RbBiTe2 (01-18) (R-3m, no. 166) was studied in an ML model of the study of adsorption in HSE06 (starting from r2SCAN's structures), where its hybrid-DFT (HSE06) adsorption energy for *S equals 0.41 eV.
Within an ML model of the study of adsorption in HSE06 (starting from r2SCAN's structures), the (321) surface of Ca5Rh2Ag (I4/mcm) is found to have an energy of adsorption of CO from the Heyd–Scuseria–Ernzerhof (HSE06) functional of -1.84 eV.
Within an ML model of the study of adsorption in HSE06+D4 (starting from r2SCAN+rVV10's structures), La2ZnCu2 (112) (I4/mmm, no. 139) is found to have an O* adsorption energy ΔE_ads (hybrid DFT, HSE06+D4) of -2.53 eV.
Within ML-RPBE, the (111) surface of Y2CoSi3 (Fmmm) is found to have an energy of nitrogen adsorption with the revised Perdew–Burke–Ernzerhof (RPBE) functional of -0.76 eV.
Within an ML model of the study of adsorption in HSE06+D4 (starting from r2SCAN's structures), CuZn2ScTe2 (101) (I-42d, no. 122) is found to have an O* adsorption energy ΔE_ads (hybrid DFT, HSE06+D4) of -1.18 eV.
The (0001) surface of CoSc5O9 (P-3) was studied in an ML model of the study of adsorption in HSE06 (starting from r2SCAN+rVV10's structures), where its hybrid-DFT (HSE06) adsorption energy for *S equals 0.53 eV.
Within ML-BEEF-vdW, on RPBE's structures, Li2CdGeSeTe3 (010) (Cm, no. 8) is found to have an adsorption energy ΔE_ads of CO calculated with the BEEF-vdW functional of -0.44 eV.
Within ML-RPBE, the (11-1) facet of iron(III) phosphate (FePO4) (P2/c, no. 13) is found to have an energy of oxygen adsorption with the revised Perdew–Burke–Ernzerhof (RPBE) functional of 3.13 eV.
Within ML-DFT (r2SCAN), ThCo2Cu3 (100) (Cmmm, no. 65) is found to have a meta-GGA (r2SCAN) adsorption energy for *N of -1.53 eV.
Within ML-RPBE, the (20-1) surface of LiTaTe2 (P21/m) is found to have an energy of hydrogen adsorption with the revised Perdew–Burke–Ernzerhof (RPBE) functional of 0.23 eV.
Within an ML model of the study of adsorption in HSE06+D4 (starting from r2SCAN's structures), ScMoB3 (131) (Cmcm, no. 63) is found to have a H* adsorption energy ΔE_ads (hybrid DFT, HSE06+D4) of -1.30 eV.
TiRuGa (100) (I4mm, no. 107) was studied in ML-DFT (r2SCAN), where its meta-GGA (r2SCAN) adsorption energy for *S equals -2.91 eV.
Ca4Pd2N (112) (I4/mmm, no. 139) was studied in ML-RPBE, where its RPBE-calculated adsorption energy E_ads for OH equals -1.94 eV.
Within ML-RPBE, the (001) surface of TiAl2Ge (I-4m2) is found to have an energy of hydrogen adsorption with the revised Perdew–Burke–Ernzerhof (RPBE) functional of -0.04 eV.
Within ML-RPBE, Cr6NiGa (100) (Pm-3, no. 200) is found to have an energy of nitrogen adsorption with the revised Perdew–Burke–Ernzerhof (RPBE) functional of -1.63 eV.
Within an ML model of the study of adsorption in HSE06 (starting from r2SCAN's structures), Ba2VO4 (001) (I4/mmm, no. 139) is found to have an energy of adsorption of CO from the Heyd–Scuseria–Ernzerhof (HSE06) functional of -0.35 eV.
Within ML-RPBE, NbB12 (110) (Fm-3m, no. 225) is found to have an energy of oxygen adsorption with the revised Perdew–Burke–Ernzerhof (RPBE) functional of -1.16 eV.
Within ML-DFT (r2SCAN), Zr19Tl5 (001) (Pmm2, no. 25) is found to have a meta-GGA (r2SCAN) adsorption energy for *H of -1.22 eV.
Ca6ZrO8 (211) (Fm-3m, no. 225) was studied in an ML model of the study of adsorption in HSE06+D4 (starting from r2SCAN's structures), where its adsorption energy E_ads of CO calculated using HSE06 with the D4 dispersion correction equals -1.30 eV.
Within ML-RPBE, NbMg2Si6 (0001) (P6222, no. 180) is found to have an energy of hydrogen adsorption with the revised Perdew–Burke–Ernzerhof (RPBE) functional of -0.04 eV.
SrPdSi2 (131) (Cmcm, no. 63) was studied in ML-RPBE, where its RPBE-calculated adsorption energy E_ads for OOH equals 2.14 eV.
Within ML-RPBE, fcc zinc (111) is found to have an energy of oxygen adsorption with the revised Perdew–Burke–Ernzerhof (RPBE) functional of 0.79 eV.
modified-fluorite ruthenium oxide (100) was studied in ML-RPBE, where its RPBE-calculated adsorption energy E_ads for CO equals -1.13 eV.
Within an ML model of the study of adsorption in HSE06 (starting from r2SCAN's structures), Sr2Sc2Te5 (011) (Immm, no. 71) is found to have a hybrid-DFT (HSE06) adsorption energy for *S of -0.26 eV.
The (12-30) surface of HoCu2Si2TcNi4 (P-3) was studied in ML-BEEF-vdW, on RPBE's structures, where its BEEF-vdW hydrogen adsorption energy E_ads equals -0.66 eV.
Within ML-DFT (r2SCAN), the (11-1) surface of HfGeO4 (P2/c) is found to have a meta-GGA (r2SCAN) adsorption energy for *Cl of 0.43 eV.
Within ML-RPBE, LaFePb3 (010) (Cmmm, no. 65) is found to have an energy of hydrogen adsorption with the revised Perdew–Burke–Ernzerhof (RPBE) functional of -0.04 eV.
PmSi2 (130) (Cmmm, no. 65) was studied in ML-DFT (r2SCAN), where its meta-GGA (r2SCAN) adsorption energy for *H equals -0.09 eV.
Within ML-RPBE, IrSi2 (111) (Fm-3m, no. 225) is found to have a RPBE-calculated adsorption energy E_ads for CO of -0.83 eV.
Within an ML model of the study of adsorption in HSE06+D4 (starting from r2SCAN's structures), CoZnO2 (011) (Pnma, no. 62) is found to have a H* adsorption energy ΔE_ads (hybrid DFT, HSE06+D4) of 0.22 eV.
Within ML-DFT (r2SCAN), In3FeOs (111) (P42/mnm, no. 136) is found to have a meta-GGA (r2SCAN) adsorption energy for *H of -0.76 eV.
Within ML-RPBE, Y4Cu6MnS10 (100) (P-1, no. 2) is found to have an energy of hydrogen adsorption with the revised Perdew–Burke–Ernzerhof (RPBE) functional of 0.80 eV.